Surrogate-model predictions

| compound | method | remark | result |
|---|---|---|---|
| Fm-3m HgPo(110) on P63/mmc Cr2AlC(10-10) | surrogate r²SCAN+rVV10 | - | work per unit area to separate the interface into two free surfaces 1.22 J/m2 |
| NaCl-type HoAs(100)/bct Pa(101) | surrogate r²SCAN+rVV10 | - | work per unit area to separate the interface into two free surfaces 2.19 J/m2 |
| tetragonal Sr2Nb5O9(001)/bct Pa(110) | surrogate r²SCAN+rVV10 | - | work per unit area to separate the interface into two free surfaces 2.62 J/m2 |
| monoclinic TaTe2(20-1)/cubic TaIr3(111) | surrogate r²SCAN+rVV10 | - | work per unit area to separate the interface into two free surfaces 1.61 J/m2 |
| Zr(0001) coating on anatase-type TiO2(001) | surrogate r²SCAN+rVV10 | this method failed a lab check: a work of adhesion's change between two substrates | reversible work per unit area to separate the interface into two free surfaces 2.81 J/m2 |
| fcc Au(100)/monoclinic HfTe3(001) | surrogate r²SCAN+rVV10 | - | work per unit area to separate the interface into two free surfaces 1.2 J/m2 |
| Fm-3m ThN(111) on Fm-3m Na2Se(110) | surrogate r²SCAN+rVV10 | this method failed a lab check: work of separation | work per unit area to separate the interface into two free surfaces 0.86 J/m2 |
| tetragonal AgLaOS(001)/cubic CuI(110) | surrogate r²SCAN+rVV10 | - | work per unit area to separate the interface into two free surfaces 0.78 J/m2 |